1. Cs$_3$CuWS$_5$ (No. 11): ML-HSEsol high-frequency dielectric constant 3.73
2. C5H11Cl2NO2PtS (P1): ML-DFT (r2SCAN) ε$_∞$ (r2SCAN) 2.91
3. CdAl$_2$SiN$_4$ (No. 31): ML-HSE06, on the structure from r2SCAN optical dielectric constant ε$_∞$ calculated with HSE06 4.57
4. K$_2$CoI$_4$ (No. 8): ML-hybrid DFT (HSE06) high-frequency dielectric constant 3.24
5. AgSe$_2$O$_6$F$_2$ (No. 14): ML-hybrid DFT (HSE06) high-frequency dielectric constant 3.13
6. K$_9$Nb$_3$Ge$_2$S$_{16}$ (No. 62): ML-DFT (r2SCAN) ε$_∞$ (r2SCAN) 3.99
7. TaAlO4 (I41/amd): ML-PBE0 high-frequency dielectric constant 4.02
8. CaSnF$_6$ (No. 225): ML-hybrid DFT (HSE06) high-frequency dielectric constant 1.86
9. NaBa$_3$RuS$_6$ (No. 167): ML-DFT (r2SCAN) ε$_∞$ (r2SCAN) 7.61
10. Lu$_2$Zr$_6$Tl$_2$C$_3$S$_{22}$ (No. 162): ML-DFT (r2SCAN) ε$_∞$ (r2SCAN) 6.03
11. Na$_3$Er$_2$IrS$_6$ (No. 12): ML-r2SCAN and r2SCAN+rVV10 high-frequency dielectric constant 5.74
12. Na$_2$BeSiTe$_4$ (No. 121): ML-DFT (r2SCAN) ε$_∞$ (r2SCAN) 7.14
13. BaCeAlS$_4$ (No. 7): ML-DFT (r2SCAN) high-frequency dielectric constant 5.09
14. La$_3$TiO$_6$ (No. 1): ML-hybrid DFT (HSE06) high-frequency dielectric constant 4.21
15. ZnGaTiN$_3$ (No. 9): ML-DFT (r2SCAN) high-frequency dielectric constant 6.57
16. Ba$_2$Mo$_3$O$_{10}$ (No. 12): ML-hybrid DFT (HSE06) high-frequency dielectric constant 5.69
17. Ba5MgSnHg3Se10 (P2/m): ML-r2SCAN and r2SCAN+rVV10 high-frequency dielectric constant 6.75
18. CsBeScS$_3$ (No. 63): ML-DFT (r2SCAN) ε$_∞$ (r2SCAN) 4.78
19. NaBaPtH$_3$ (No. 216): ML-DFT (r2SCAN) high-frequency dielectric constant 5.57
20. Re2SeS3 (P-1): ML-hybrid DFT (HSE06) high-frequency dielectric constant 10.2
21. LaScO$_3$ (lanthanum scandium oxide) (No. 161): ML-PBE0 high-frequency dielectric constant 4.32
22. ScEuSiPS$_6$ (No. 146): ML-DFT (r2SCAN) ε$_∞$ (r2SCAN) 5.83
23. K$_3$La$_2$V$_3$O$_{12}$ (No. 230): ML-hybrid DFT (HSE06) high-frequency dielectric constant 3.10
24. CoMnGaO$_4$ (No. 91): ML-r2SCAN+U and HSE06 high-frequency dielectric constant 4.51